formula; space group; functional; Im ε_inter at ħω = 0.5 eV
La6Te5S; C2/m, no. 12; ML-r²SCAN+rVV10; 60
Ca9Te6Pt2C5; R-3m, no. 166; ML-r²SCAN+rVV10; 5.7
La3Co2Ge7; Cmmm, no. 65; ML-r²SCAN; 54
La2PtIn2; C2/m, no. 12; ML-r²SCAN; 64